Approximate values from a learned model for known or invented materials (not simulated directly)

Within ML-r²SCAN, the (Sn_Zr + Zr_Sn) defect complex in Zr₂Sn (P6₃/mmc, #194) (charge: 0) is found to have a formation energy of a close antisite pair of 2.6 eV.
The (Pt_Y + Y_Pt) defect complex in Y₂PtSe₅ (Pnma, #62) (charge: 0) was studied in ML-r2SCAN+U, where its formation energy of a close antisite pair equals 2.5 eV.
Within ML-r²SCAN, the (Fe_Ga + Ga_Fe) defect complex in Ta₇Fe₁₇Ga₈ (Fm3̄m, #225) (charge: 0) is found to have a formation energy of a close antisite pair of 0.2 eV.
The (Pt_Mg + Mg_Pt) defect complex in Pt₂Mg₃ (P6₃/mmc, #194) (charge: 0) was studied in ML-r²SCAN, where its formation energy of a close antisite pair equals 2.0 eV.
The (Ni_Ba + Ba_Ni) defect complex in BaNi₃Se₄ (P2₁/m, #11) (charge: 0) was studied in ML-r²SCAN, where its formation energy of a close antisite pair equals 3.6 eV.
Sc and Nb on each other's sites in Mn2ScNbO6 (R3) (charge: 0) was studied in ML-r2SCAN+U, where its formation energy of a close antisite pair equals 0.3 eV.
Within ML-r²SCAN, the (Ca_Sr + Sr_Ca) defect complex in Sr₄CaV₂O₆Se₂ (P4̄m2, #115) (charge: 0) is found to have a formation energy of a close antisite pair of 0.1 eV.
Within ML-r²SCAN, the (Si_Hf + Hf_Si) defect complex in hafnium disilicide (P6₂22, #180) (charge: 0) is found to have a formation energy of a close antisite pair of 4.0 eV.
The (B_Mo + Mo_B) defect complex in Mo₇B₃ (P6₃mc, #186) (charge: 0) was studied in ML-r²SCAN, where its formation energy of a close antisite pair equals 5.5 eV.
Within ML-r²SCAN, the (Al_Cu + Cu_Al) defect complex in CuAl₃ (I4/mmm, #139) (charge: 0) is found to have a formation energy of a close antisite pair of 0.5 eV.
Within ML-r2SCAN+rVV10, the (Li_Zn + Zn_Li) defect complex in LiZn₂AsTe₄ (I4̄2m, #121) (charge: 0) is found to have a formation energy of a close antisite pair of 0.1 eV.
Na and Hg on each other's sites in Na2Y2Hg3 (R-3m) (charge: 0) was studied in ML-r²SCAN, where its formation energy of a close antisite pair equals 0.4 eV.